Estimated by a model fitted to DFT

We ran ML-estimated r2SCAN+rVV10 on P4/mmm TiAl(101) on Fm-3m PbS(100) (remark: this method failed a lab check: work of separation) and found that its work of separation is 2.05 J/m². When the NiMnSb(111) [F-43m]/Sr3P2O8(0001) [R-3m] interface is calculated with ML-estimated r2SCAN+rVV10 (remark: this method failed a lab check: work of separation), the work of separation is 0.84 J/m². When the Ti3Al(10-10) [P63/mmc]/Co3O4(100) [Fd-3m] interface is calculated with ML-estimated r2SCAN+rVV10 (remark: this method failed a lab check: work of separation), the work of separation is 6.29 J/m². When Cd(0001) on LiF(110) (rock salt structure) is calculated with ML-estimated r2SCAN+rVV10 (remark: this method failed a lab check: a work of adhesion's change between two substrates), the work of separation is 0.41 J/m². When the CoSn2(110) [I4/mcm]/MgSe2(100) [Pa-3] interface is calculated with ML-estimated r2SCAN+rVV10 (remark: this method failed a lab check: work of separation), the work of separation is 1.51 J/m². We ran ML-estimated r2SCAN+rVV10 on the HfZrO4(001) [P21] [ferroelectric hafnia (100)]/HfO2(001) [Pbca] interface and found that its work of separation is 3.92 J/m². We ran ML-estimated r2SCAN+rVV10 on the CaF2(111) [Fm-3m]/MgV2O6(001) [C2/m] interface and found that its work of separation is 0.54 J/m². We ran ML-estimated r2SCAN+rVV10 on P21/c MoO2(010) on Fm-3m Ba2MgWO6(111) (remark: this method failed a lab check: work of separation) and found that its work of separation is 1.04 J/m². When the KCl(110)–Cu(001) interface is calculated with ML-estimated r2SCAN+rVV10 (remark: this method failed a lab check: a work of adhesion's change between two substrates), the work of separation is 0.54 J/m². We ran ML-estimated r2SCAN+rVV10 on the ScAl3(110) [Pm-3m]/NiSb(10-11) [P63/mmc] interface and found that its work of separation is 2.95 J/m². When P4/nmm PaAs2(001) on P6/mmm HfB2(11-20) is calculated with ML-estimated r2SCAN+rVV10, the work of separation is 2.15 J/m². When the CoSi(111) [P213]/La4Ti3O12(01-12) [R-3] interface is calculated with ML-estimated r2SCAN+rVV10 (remark: this method failed a lab check: work of separation), the work of separation is 1.41 J/m². When the Na2Te(110) [Fm-3m]/Ga2O3(01-12) [R-3c] interface is calculated with ML-estimated r2SCAN+rVV10, the work of separation is 0.66 J/m². We ran ML-estimated r2SCAN+rVV10 on Im-3m Fe(111) on P-3m1 Hf2N2S(01-11) (remark: this method failed a lab check: work of separation) and found that its work of separation is 1.8 J/m². When the BaWO4(101) [I41/a]/KSmS2(0001) [R-3m] interface is calculated with ML-estimated r2SCAN+rVV10, the work of separation is 0.69 J/m².